Estimates, from a fitted model

# ML-estimated θ_D [K]; ML-estimated room-temperature thermal conductivity [W/(m K)]; ML-estimated rigidity [GPa]
Pb0.37Bi1.63Pd: 150 16 19
hexagonal PdMgDy (space group P-62m): 207 14 21
FeMn: 448 28 80
TbFe2O10 (space group Cmcm): 257 2.9 16
TiNi2: 440 15 80
CoPRu: 399 8 100
MgPdBi: 218 43 26
AlAuEr: 249 15 46
Sr3H2Pb: 221 1.4 20
LuHoN: 307 15 63
BeScSb2Ru2: 345 8 73
Pt3LaGe: 229 12 51
Pd5CoAs3: 230 10 35
Au2CeP2: 220 6.8 40
Zr2Pt0.5Fe0.5: 233 5.0 35
YTe2: 224 21 29
Ru2CaAs2: 309 21 54
Fe12Li2Sb7: 283 4.9 36
Cu4PtCl: 249 31 34
Ti4.77Se0.12Te3.88: 253 1.6 31
SrAl4Pt: 355 27 50
Ge3W5: 370 9 110
MoAlC: 564 20 120
Hg3Gd: 139 18 19
CaMgAu (space group Pnma): 221 50 21
CoHS2O8: 412 2.9 29
Nb2.3Ge1.7: 421 10 100
LaPt0.53Si1.47: 351 13 58
Ni2C: 448 27 72
Be0.11O0.89: 310 2.7 10
Mn2.66Rh4ClB2: 344 6.8 70
IrSi2: 307 44 49